Surrogate-model predictions

Within ML-predicted r2SCAN+rVV10, C2/m Ni3Sn4(100) on I4/mmm VNi3(101) is found to have an ideal work of separation of 4.41 J/m2. a film of cubic rubidium selenide (110) on cubic sodium bromide (110) was studied in ML-predicted r2SCAN+rVV10, where its ideal work of separation equals 0.52 J/m2. Within ML-predicted r2SCAN+rVV10, a film of orthorhombic silver metagermanate (001) on tetragonal potassium tetrafluoroaluminate (001) is found to have an ideal work of separation of 0.21 J/m2. Fm-3m LiF(100) on P212121 BeO2H2(001) was studied in ML-predicted r2SCAN+rVV10, where its ideal work of separation equals 0.26 J/m2. a film of tetragonal MnIr(112) on orthorhombic Ti₆Ge₅(010) was studied in ML-predicted r2SCAN+rVV10, where its ideal work of separation equals 4.21 J/m2. Pm-3m RbMnF3(100) on Fm-3m Ba2MgWO6(100) was studied in ML-predicted r2SCAN+rVV10, where its ideal work of separation equals 2.07 J/m2. Within ML-predicted r2SCAN+rVV10, a film of hexagonal zinc(0001) on trigonal silica(10-10) (remark: this method failed a lab check: work of separation) is found to have an ideal work of separation of 1.61 J/m2. Within ML-predicted r2SCAN+rVV10, a film of tetragonal CuAu(110) on cubic rubidium telluride (111) (remark: this method failed a lab check: work of separation) is found to have an ideal work of separation of 0.58 J/m2. Within ML-predicted r2SCAN+rVV10, the titanium aluminide (101)/lithium carbonate (001) interface (remark: this method failed a lab check: a work of adhesion's change between two substrates) is found to have an ideal work of separation of 0.67 J/m2. Within ML-predicted r2SCAN+rVV10, P63/mmc AuSn(10-11) on Fm-3m ErSb(100) is found to have an ideal work of separation of 1.3 J/m2. Within ML-predicted r2SCAN+rVV10, a film of L10 platinum manganese (110) on orthorhombic titanium monosilicide (001) is found to have an ideal work of separation of 3.32 J/m2. Within ML-predicted r2SCAN+rVV10, a film of hexagonal zirconium(0001) on cubic LaPd₃(100) is found to have an ideal work of separation of 4.24 J/m2. Within ML-predicted r2SCAN+rVV10, a film of cubic strontium zirconate (100) on rhombohedral KDyS₂(10-14) is found to have an ideal work of separation of 1.53 J/m2. Within ML-predicted r2SCAN+rVV10, Pnma PdGe(011) on P-4m2 AlInAs2(100) [zincblende (110)] (remark: this method failed a lab check: work of separation) is found to have an ideal work of separation of 1.36 J/m2. a film of stannite Cu₂CdSnTe₄(001) on tetragonal barium titanate (100) was studied in ML-predicted r2SCAN+rVV10, where its ideal work of separation equals 0.54 J/m2. Within ML-predicted r2SCAN+rVV10, Sr(001) on BaWO4(101) (scheelite structure) (remark: this method failed a lab check: a work of adhesion's change between two substrates) is found to have an ideal work of separation of 0.66 J/m2.